Surrogate-model predictions

When Mg on Si's site next to Zn on C's site in 4H-SiC (space group P63mc) is calculated with ML-hybrid DFT (HSE06), the complex binding energy for Mg_Si^{0} + Zn_C^{+} → (Mg_Si-Zn_C)^{+} (positive if bound) is 2.31 eV.

When B on Hf's site next to interstitial O in HfO2 (space group Pca21) is calculated with estimated hybrid DFT (HSE06), the complex binding energy for neutral pair from neutral constituents (positive if bound) is 1.36 eV.

We ran ML-estimated hybrid DFT (HSE06) on interstitial Cr paired with interstitial O (Cr_i–O_i) in elemental silicon and found that its complex binding energy for EF at the VBM (positive if bound) is 0.53 eV.

When Cd on Ga's site next to interstitial Li in β-Ga2O3 (space group C2/m) is calculated with ML-hybrid DFT (HSE06), the complex binding energy for neutral pair from neutral constituents (positive if bound) is 3.89 eV.

We ran ML-hybrid DFT (HSE06) on substitutional Mg on the Ga site paired with a Ga vacancy defect (Mg_Ga–v_Ga) in gallium mononitride and found that its complex binding energy for Mg_Ga^{-} + v_Ga^{3-} → (Mg_Ga-v_Ga)^{4-} (positive if bound) is -1.33 eV.

When Ti on Zr's site next to Zn on Hf's site in HfZrO4 (space group Pc) (an ordered alloy) is calculated with ML-hybrid DFT (HSE06), the complex binding energy for Ti_Zr^{0} + Zn_Hf^{-} → (Ti_Zr-Zn_Hf)^{-} (positive if bound) is 0.28 eV.